Properties predicted by machine learning for materials that may not exist (not first-principles results)

With ML-DFT (r2SCAN), we obtain for Zr2Ni2Mo2N5 [Cm] an αV/3 at 300 K of 6.6 ppm/°C.

Calculations on CsScTeSe [P-3m1] with ML-r²SCAN+rVV10 yield an αV/3 at 300 K of 16.1 ppm/°C.

Calculations on W3Co3TiTa10Zr2 [#87] with ML-r²SCAN, quasi-harmonic to first order yield an αV/3 at 300 K (r2SCAN) of 6.1 ppm/°C.

Calculations on Ga5Ni10S9O6 [Pmn21] with ML-r²SCAN+rVV10, quasi-harmonic to first order yield an αV/3 at 300 K (r2SCAN) of 7.0 ppm/°C.

Calculations on MgSnN2 [I-42d] with ML-r²SCAN, quasi-harmonic to first order yield an αV/3 at 300 K (r2SCAN) of 4.2 ppm/°C.

Calculations on Al6TaZr5C6 [#12] with ML-DFT (r2SCAN) yield an αV/3 at 300 K of 6.8 ppm/°C.

Calculations on GaZn2MgSr [#107] with ML-r²SCAN, quasi-harmonic to first order yield an αV/3 at 300 K (r2SCAN) of 19.4 ppm/°C.

Calculations on Mn2Mg3N4 [#8] with ML-DFT (r2SCAN) yield an αV/3 at 300 K of 9.0 ppm/°C.